Predictions of a model fitted to DFT for materials that may not exist.

crystal	method	estimated first layer's gap [eV]
InAlAs (In content 43.75%)/InGaP (In content 87.5%), (001) orientation, at the in-plane lattice constant of GaAs	ML-HSE06 + SOC	1.63